Note: every value here is a machine-learned estimate of the named method's result; none was calculated or measured. Some random noise has been added.

Modelling interstitial Ti next to interstitial Zn in zinc-blende GaSb (F-43m) with estimated HSE06, one finds that the binding energy (positive if they attract) (between neutral defects) is about 0.92 eV.
Property: binding energy (positive if they attract) (between neutral defects); system: the H-B pair (H(i)–B(Si)) in zincblende Si0.5Ge0.5 (F-43m, no. 216, compositionally ordered alloy); estimated HSE06 value: 1.82 eV.
This section concerns Br on Si's site next to In on Si's site in diamond cubic Si (Fd-3m), whose binding energy (positive if they attract) (between neutral defects) in estimated HSE06 is 2.4 eV.
Evaluating the interstitial trapping energy for a single copper interstitial bound to the P3V cluster in diamond cubic Si (Fd-3m) (remark: all defects neutral) with estimated HSE06 gives 3.8 eV.
For reference, the estimated HSE06 neutral-interstitial binding energy for the vacancy-dopant cluster Te2V in Si-I after capturing interstitial copper is 2.7 eV.
Next is an overlayer of Mo(110) on La2O3(0001) (A-type sesquioxide structure) with hydrogen at 0.80 monolayer coverage at the buried interface (remark: not checked against measurements), where estimated r2SCAN puts the work of separation after relaxation at 0.61 J m-2.
Question: For a nearest-neighbor B_Ge–La_Ge pair in zinc-blende SiGe (F-43m, alloy with ordered site occupancy), what is the binding energy E_b (energy released on pairing) for neutral defects in estimated HSE06? Answer: 0.8 eV.
The binding energy (positive if they attract) (between neutral defects) for P_O–Sn_Ti in anatase (TiO2), according to estimated HSE06, is 0.2 eV.
With estimated r2SCAN, the dopant segregation energy for an interface between Os and Si(110) containing an extra cobalt atom between lattice sites (remark: an idealized interface) is about -1.9 eV.
Within estimated r2SCAN, the segregation energy per atom (most stable interface position minus a position inside the semiconductor) for a single beryllium atom replacing Si at the boundary between Si(111) and a film of TiB2 (AlB2 type) (remark: an idealized interface) comes to -1.4 eV.
Method: estimated HSE06; property: binding energy (positive if they attract) (between neutral defects); structure: an arsenic-on-silicon substitution neighboring a calcium-on-germanium substitution in zinc-blende Si₀.₅Ge₀.₅ (an ordered alloy); value: 1.7 eV.
For interstitial Au next to interstitial Ru in zinc-blende SiGe (F-43m, an ordered alloy), the pairing energy for neutral pair from neutral constituents (positive = bound) expected from estimated HSE06 is about 0.8 eV.
The table lists the estimated r2SCAN work of adhesion (energy per area to part the interface into relaxed surfaces, leaving the impurity where the energy is lower) for the interface between La(001) and Nb2C(01-11) (anti-CdI2 structure) containing a sheet density of 3.8e14 nitrogen atoms per cm² (remark: not checked against measurements) as about 2.0 J m-2.
For the complex formed by a lanthanum substitutional and an interstitial chromium atom in diamond-cubic germanium (Fd-3m), estimated HSE06 gives the pairing energy for neutral defects (positive = bound) as 2.1 eV.
Applied to a Zn_i-Na_C pair in cubic diamond (C), estimated HSE06 gives the binding energy E_b for neutral pair from neutral constituents (> 0 is attractive) as 8.11 eV.
For the interface segregation energy (lowest-energy interface site minus semiconductor bulk site) of one lithium atom in an interstitial position located at the Ge(001)/a-HfO2 boundary (remark: an idealized interface; a learned potential made the glass), estimated r2SCAN yields -2.6 eV.
If you need the interfacial segregation energy (energy at the preferred interface site, taking the semiconductor interior as zero) for the N_i defect at the interface of ZrGe2 on SiGe(001) (remark: an idealized interface), estimated r2SCAN gives -1.71 eV.
In the estimated r2SCAN description of an extra aluminum atom between lattice sites at the interface between Os and Si(111) (remark: an idealized interface), the segregation energy is about -2.7 eV.
